ML estimates for possibly hypothetical materials (not calculations)

ML-DFT-r2SCAN run on Cr₂PtSe₄ [Imma] finished: optical reflectivity R at 650 nm = 39 %